Estimates for ideal, clean interfaces

formula & method & ideal work of separation (W$_{sep}$) [J/m2] \\
\hline
P-6m2 MoC(10-10) on P4/mmm MnPt(110) & ML-estimated r2SCAN+rVV10 & 3.88 \\
tetragonal tungsten disilicide (110) grown on bcc tantalum(100) & ML-estimated r2SCAN+rVV10 & 4.57 \\